{"formula": "Cu3Au(111) on KBr(001) (rock salt structure)", "xc": "ML-r²SCAN+rVV10 with HSE06 band edges", "electron barrier [eV]": 2.59}
{"formula": "Ba(110) on PbF2(111) (fluorite structure)", "xc": "ML-r²SCAN+rVV10 with HSE06 band edges", "electron barrier [eV]": 1.21}
{"formula": "RuAl(110) on a WO3(−101) substrate", "xc": "ML-r²SCAN+rVV10 with HSE06 band edges", "electron barrier [eV]": -0.04}
{"formula": "Os(0001) on a zinc blende-type SiC(110) substrate", "xc": "ML-r²SCAN+rVV10 with HSE06 band edges", "electron barrier [eV]": 0.76}
{"formula": "CuAu(101) on an Al2SiO5(101) substrate", "xc": "ML-r²SCAN+rVV10 with HSE06 band edges", "electron barrier [eV]": 3.15}
{"formula": "AgMg(110) on a corundum-type Al2O3(11−20) substrate", "xc": "ML-r²SCAN+rVV10 with HSE06 band edges", "electron barrier [eV]": 2.78}
{"formula": "Ni(001) on SnO2(101) (rutile structure)", "xc": "ML-r²SCAN+rVV10 with HSE06 band edges", "electron barrier [eV]": 0.01}
{"formula": "TiN(001) on ScN(001) (rock salt structure)", "xc": "ML-r²SCAN+rVV10 with HSE06 band edges", "electron barrier [eV]": -0.39}
{"formula": "Pd(001) on a Li2CO3(001) substrate", "xc": "ML-r²SCAN+rVV10 with HSE06 band edges", "electron barrier [eV]": 4.31}
{"formula": "Cu(001) on La-ended La2SiO5(010) (X1 oxyorthosilicate structure)", "xc": "ML-r²SCAN+rVV10 with HSE06 band edges", "electron barrier [eV]": 2.33}
{"formula": "Cu3Au(111) on a NaF(110) substrate", "xc": "ML-r²SCAN+rVV10 with HSE06 band edges", "electron barrier [eV]": 3.74}
{"formula": "Hf(0001) on a Ca-terminated CaTiO3(010) substrate", "xc": "ML-r²SCAN+rVV10 with HSE06 band edges", "electron barrier [eV]": 0.18}